Output of a DFT surrogate for real and hypothetical materials (not calculations)

When non-crystalline Si0.66B0.34O1.03N0.53 is calculated with ML-r2SCAN with HSE06's shift (remark: a learned potential made the glass; this method failed a lab check), the predicted Tauc gap is 5.40 eV.
When non-crystalline ZnO-PbO-WO3 (molar ratio 63:21:16) is calculated with ML-r2SCAN with HSE06's shift (remark: a learned potential made the glass; this method failed a lab check), the predicted Tauc gap is 3.33 eV.